Surrogate-model predictions

When a nearest-neighbor Sn_Zn–Ta_Zn pair in B4 ZnO is calculated with surrogate hybrid DFT (HSE06), the pairing energy for EF at the CBM (positive means attraction) is 0.22 eV. We ran ML-hybrid DFT (HSE06) on a nearest-neighbor Fe_Y–Hf_Y pair in C-type Y2O3 and found that its pairing energy for Fe_Y[-] + Hf_Y[0] -> (Fe_Y–Hf_Y)[-] (positive means attraction) is 0.56 eV. We ran surrogate hybrid DFT (HSE06) on a nearest-neighbor Fe_Al–Ti_Al pair in corundum (Al2O3) (remark: shallow levels aren't counted) and found that its transition level ε(0/+) measured from the VBM is 3.55 eV. When a nearest-neighbor Sr_Zr–Te_O pair in monoclinic ZrO2 is calculated with surrogate hybrid DFT (HSE06), the pairing energy for neutral defects (positive means attraction) is 2.92 eV. When the bismuth–vacancy pair moving on the carbon sublattice in SiC in P63mc, #186 (4H, q=0) is calculated with surrogate DFT (r2SCAN), the migration barrier is 5.31 eV. When a nearest-neighbor In_Hf–v_O pair in ferroelectric orthorhombic HfO2 is calculated with estimated hybrid DFT (HSE06), the pairing energy for In_Hf[-] + v_O[-] -> (In_Hf–v_O)[2-] (positive means attraction) is 0.88 eV. We ran ML-estimated hybrid DFT (HSE06) on a nearest-neighbor K_Al–N_i pair in w-AlN (remark: shallow levels aren't counted) and found that its transition level ε(0/+) measured from the VBM is 1.55 eV. We ran surrogate DFT (r2SCAN) on Zr_i migration in BAs in F-43m, #216 (zinc-blende, q=+2) and found that its migration barrier is 2.47 eV. We ran surrogate hybrid DFT (HSE06) on a nearest-neighbor Li_Ga–Zr_Ga pair in hexagonal GaN and found that its pairing energy for Li_Ga[2-] + Zr_Ga[+] -> (Li_Ga–Zr_Ga)[-] (positive means attraction) is 1.19 eV. We ran ML-predicted hybrid DFT (HSE06) on B on Hf's site next to P on Hf's site in HfZrO4 in Pc (an ordered alloy) and found that its pairing energy for B_Hf[2+] + P_Hf[+] -> (B_Hf–P_Hf)[3+] (positive means attraction) is 0.87 eV. We ran ML-predicted hybrid DFT (HSE06) on Al on Ga's site next to Cu on Ga's site in zinc-blende GaAs in F-43m and found that its pairing energy for Al_Ga[0] + Cu_Ga[-] -> (Al_Ga–Cu_Ga)[-] (positive means attraction) is 0.02 eV. We ran ML-hybrid DFT (HSE06) on a nearest-neighbor N_B–W_B pair in h-BN in P63/mmc, #194 (remark: shallow levels aren't counted) and found that its transition level ε(2+/3+) measured from the VBM is 0.76 eV.